Learned estimates of DFT results for known or invented materials

TaMoRhPt in Pmmm by ML-DFT (r2SCAN) → formation energy -0.49 eV/atom
Mn₂Ta₃S₆ in P6̄2m by ML-r2SCAN+rVV10 → predicted band gap Eg 0.00 eV
CaSiAsP in Cc by ML-hybrid DFT (HSE06) → optical dielectric constant 8.5
Ca₂HgAs₂ in Cmc2₁, In_{As} by ML-r2SCAN+rVV10 with HSE06 band edges (remark: further charges may be stable) → charge-state transition level (+/0) referenced to the VBM 0.18 eV